Estimated by a model fitted to DFT

[ML-predicted r²SCAN+rVV10] film of P-62m TaN(11-20) on I4/mmm TaNi2(001): work of separation (WoS) = 2.99 J/m2
[ML-predicted r²SCAN+rVV10] film of Cmc21 WP2(111) on Pnma GeSe(100) (remark: this method failed a lab check: work of separation): work of separation (WoS) = 0.96 J/m2
[ML-predicted r²SCAN+rVV10] P63/mmc Tc(0001) on Pm-3m PdCu3(100): work of separation (WoS) = 4.03 J/m2
[ML-predicted r²SCAN+rVV10] film of Pmmn Cu3Al(001) on Fd-3m MgCu2(111): work of separation (WoS) = 3.27 J/m2